- Li₆ZnSi₄O₁₂ (Cmc2₁), V_Li: ML-HSE06 (remark: further charges may be stable) ε(0/1+) − Ev 0.1 eV
- CaSc₂TiO₆ (calcium scandium titanium oxide) (R3), Zr_Sc: ML-HSE06 (remark: further charges may be stable) ε(0/1+) − Ev 4.2 eV
- ordered In₀.₂₅Ga₀.₇₅N (P3m1), Mn_In: ML-r2SCAN with HSE06 band edges (remark: further charges may be stable) ε(0/1+) − Ev 1.1 eV
- BeCl₂ (beryllium chloride) (Ibam), S_Cl: ML-r2SCAN+rVV10 with HSE06 band edges (remark: further charges may be stable) ε(0/1+) − Ev 1.3 eV
- Y₃ScO₆ (yttrium scandium oxide) (R-3), Zr_Sc: ML-r2SCAN with HSE06 band edges (remark: further charges may be stable) ε(0/1+) − Ev 5.3 eV
- ReHfO₄ (rhenium hafnium oxide) (Cmmm), Al_Hf: ML-r2SCAN with HSE06 band edges (remark: further charges may be stable) ε(0/1+) − Ev 0.3 eV
- ordered PbZr₀.₂Ti₀.₈O₃ (Cmm2), Bi_Pb: ML-r2SCAN with HSE06 band edges (remark: further charges may be stable) ε(0/1+) − Ev 3.0 eV
- rocksaline MgMoN₂, In_Mg: ML-HSE06 (remark: further charges may be stable) ε(0/1+) − Ev 1.0 eV
- Ga₄Al₂O₉ (gallium aluminum oxide) (P2₁/c), Gaᵢ: ML-HSE06 (remark: further charges may be stable) ε(0/1+) − Ev 5.0 eV
- ZrS₂ (zirconium sulfide) (P-3m1), Pt_Zr: ML-r2SCAN+rVV10 with HSE06 band edges (remark: further charges may be stable) ε(0/1+) − Ev 0.2 eV
- AgInW2O8 (P2/c), interstitial H: ML-HSE06 (remark: further charges may be stable) ε(0/1+) − Ev 2.8 eV
- CuHg₂GaS₄ (copper mercury gallium sulfide) (I-4), Hg_Cu: ML-r2SCAN with HSE06 band edges (remark: further charges may be stable) ε(0/1+) − Ev 0.9 eV
- ordered GaAs₀.₇₅P₀.₂₅ (P-43m), W_Ga: ML-HSE06 (remark: further charges may be stable) ε(0/1+) − Ev 0.8 eV
- Tl2ZrI5Cl (I4mm), Tl vacancy: ML-r2SCAN+rVV10 with HSE06 band edges (remark: further charges may be stable) ε(0/1+) − Ev 0.3 eV
- rock-salt CdO, F_O: ML-HSE06 (remark: further charges may be stable) ε(0/1+) − Ev 0.9 eV
- ZnGa₂Se₄ (zinc gallium selenide) (I-4), Gaᵢ: ML-r2SCAN+rVV10 with HSE06 band edges (remark: further charges may be stable) ε(0/1+) − Ev 2.5 eV